# Properties predicted by machine learning for real and hypothetical materials (not calculations)

[ML-r2SCAN] RaSiP2 in I-42d, No. 122, Ra–Si exchange defect, charge: 0: defect formation energy E_form of a closely spaced antisite pair = 5.3 eV
[ML-r2SCAN] KTaAs2 in R-3m, No. 166, K–Ta exchange defect, charge: 0: defect formation energy E_form of a closely spaced antisite pair = 3.7 eV
[ML-r2SCAN] CaLaGa in Pnma, No. 62, Ca–Ga exchange defect, charge: 0: defect formation energy E_form of a closely spaced antisite pair = 2.3 eV
[ML-r2SCAN] La2CuC4SeN7 in I4cm, N and Se on each other's sites, charge: 0: defect formation energy E_form of a closely spaced antisite pair = 2.5 eV
[ML-r2SCAN] LiMgAs in P4/nmm, No. 129, Mg–Li exchange defect, charge: 0: defect formation energy E_form of a closely spaced antisite pair = 0.9 eV
[ML-r2SCAN] CoRhBi3 in Cmmm, No. 65, Rh–Co exchange defect, charge: 0: defect formation energy E_form of a closely spaced antisite pair = 0.4 eV
[ML-r2SCAN] AgIn in C2/m, No. 12, In–Ag exchange defect, charge: 0: defect formation energy E_form of a closely spaced antisite pair = 0.5 eV
[ML-r2SCAN+rVV10] Ba2MgAs2 in Ibam, No. 72, Ba–Mg exchange defect, charge: 0: defect formation energy E_form of a closely spaced antisite pair = 2.7 eV
[ML-r2SCAN] PdCu2P in I41/amd, No. 141, Cu–Pd exchange defect, charge: 0: defect formation energy E_form of a closely spaced antisite pair = 0.4 eV
[ML-r2SCAN] TaIn6Mo2 in Pm-3n, In and Ta on each other's sites, charge: 0: defect formation energy E_form of a closely spaced antisite pair = 1.7 eV
[ML-r2SCAN] AgIr2S4 in Fd-3m, No. 227, Ag–Ir exchange defect, charge: 0: defect formation energy E_form of a closely spaced antisite pair = 1.8 eV
[ML-r2SCAN] TiCo2Si2 in I4/mmm, No. 139, Co–Si exchange defect, charge: 0: defect formation energy E_form of a closely spaced antisite pair = 2.4 eV
[ML-r2SCAN] CrSb in Pnma, No. 62, Cr–Sb exchange defect, charge: 0: defect formation energy E_form of a closely spaced antisite pair = 3.3 eV
[ML-r2SCAN] WMn2Si4 in Immm, No. 71, Mn–W exchange defect, charge: 0: defect formation energy E_form of a closely spaced antisite pair = 0.4 eV
[ML-r2SCAN] Be14Zn2Co7Ni in Cmmm, Be and Co on each other's sites, charge: 0: defect formation energy E_form of a closely spaced antisite pair = 0.1 eV
[ML-r2SCAN+rVV10] LaCaZnBi2 in Cmc21, No. 36, Ca–La exchange defect, charge: 0: defect formation energy E_form of a closely spaced antisite pair = 0.3 eV
[ML-r2SCAN+rVV10] BiSe in Cmcm, No. 63, Bi–Se exchange defect, charge: 0: defect formation energy E_form of a closely spaced antisite pair = 0.5 eV
[ML-r2SCAN+rVV10] Sn2SeO3 in Cm, No. 8, O–Se exchange defect, charge: 0: defect formation energy E_form of a closely spaced antisite pair = 1.5 eV
[ML-r2SCAN] CuMnVS4 in Imma, No. 74, Mn–S exchange defect, charge: 0: defect formation energy E_form of a closely spaced antisite pair = 3.2 eV
[ML-r2SCAN] Zr3AlGe in Cmcm, No. 63, Al–Zr exchange defect, charge: 0: defect formation energy E_form of a closely spaced antisite pair = 2.3 eV
[ML-r2SCAN] VSiBi in C2/m, Si and V on each other's sites, charge: 0: defect formation energy E_form of a closely spaced antisite pair = 2.5 eV
[ML-r2SCAN] Mg2Co2RhZn5 in P4/mbm, No. 127, Co–Zn exchange defect, charge: 0: defect formation energy E_form of a closely spaced antisite pair = 0.0 eV
[ML-r2SCAN] PtNb3 in Pnma, No. 62, Nb–Pt exchange defect, charge: 0: defect formation energy E_form of a closely spaced antisite pair = 0.9 eV
[ML-r2SCAN] Ba2Au2Ga in C2/m, No. 12, Ba–Ga exchange defect, charge: 0: defect formation energy E_form of a closely spaced antisite pair = 1.8 eV
[ML-r2SCAN] SrCo4Rh8 in I4/mmm, No. 139, Co–Rh exchange defect, charge: 0: defect formation energy E_form of a closely spaced antisite pair = 0.0 eV
[ML-r2SCAN] YZnPd in P-62m, No. 189, Zn–Y exchange defect, charge: 0: defect formation energy E_form of a closely spaced antisite pair = 1.6 eV
[ML-r2SCAN] TiVCAs in P-6m2, No. 187, As–Ti exchange defect, charge: 0: defect formation energy E_form of a closely spaced antisite pair = 6.1 eV
[ML-r2SCAN] MgW3 in Fm-3m, No. 225, Mg–W exchange defect, charge: 0: defect formation energy E_form of a closely spaced antisite pair = 1.1 eV
[ML-r2SCAN] Ca2Ti6InSi3Ge2 in P4/mbm, No. 127, In–Ca exchange defect, charge: 0: defect formation energy E_form of a closely spaced antisite pair = 1.7 eV
[ML-r2SCAN] TaRh2Pt3 in Fddd, No. 70, Rh–Pt exchange defect, charge: 0: defect formation energy E_form of a closely spaced antisite pair = 0.0 eV
[ML-r2SCAN+rVV10] Ba3AlSb3 in Cmce, No. 64, Al–Ba exchange defect, charge: 0: defect formation energy E_form of a closely spaced antisite pair = 3.2 eV
[ML-r2SCAN] SmScPdTl in F-43m, No. 216, Pd–Tl exchange defect, charge: 0: defect formation energy E_form of a closely spaced antisite pair = 0.3 eV